Estimates, from a fitted model

For each compound: ML-estimated C_44 [gigapascals]; ML-estimated heat conductivity [W/(m K)]; ML-estimated modulus of rigidity [GPa]; ML-estimated characteristic Debye temperature [K]
SbF5, 10 2.57 14 234
Hf1 Tm1, 43 18.0 36 203
Mn1 O4 Zr1, 100 4.84 110 624
Ge2 O7 Sr3, 41 2.71 43 405
F2 Nb1, 33 4.64 31 333
Cr1 O8 Sb2, 35 4.82 35 354
Gd2Pd2O7, 90 5.3 90 436
ErGa4, 36 20.7 35 272
Cr1 Ga3 P4, 36 7.6 40 358
Be2 C1 O4, 46 9.8 56 731
As4 Rb1 Rh2, 29 7.1 33 244
Ti0.7Ni1.3, 90 12.4 79 430
Sr2.52Ba4.48Au3, 8.0 2.56 7.4 117
YCaO3, 55 4.46 57 479
PbMg0.6Nb0.4O3, 68 1.52 59 348
Rh3Si7 (Im-3m), 100 11.3 90 509
Rb3TaP8O24, 23 2.15 23 352
Gd1 Lu1 Mn1 Ni4 Rh1, 56 18.8 52 275
Ho2 S1 Se2, 33 2.00 33 243
SrSnHg2F6, 14 0.96 15 192
Cs1 Cu1 F3, 17 1.28 16 228
Ag3 Mg2 O6 Ta1, 14 2.70 48 347
Mn1 Pt2 Si1, 73 16.2 52 246
CrPtNi, 140 27.4 110 376
Er2 O9 Ti1 Zr2, 90 1.49 90 505
Fe3Ti3In2O12, 61 2.97 62 501
Ir1 Mn1 Ta1, 110 9.0 110 318
Cs3NaCr2O8, 12 1.28 14 234
Ni2MnP, 90 12.4 58 348